ML-r²SCAN predicts that the Ca-Hf-Al-Pd compound CaHf$_{8}$Al$_{2}$Pd$_{2}$ [I4/mmm] has a shear modulus G of 49 GPa.